{"compound": "Y2ThC2", "space_group": "P-3m1", "system": "neutral vacant yttrium site (VY), Y-rich", "method": "ML-r²SCAN", "E_form [eV]": 3.37}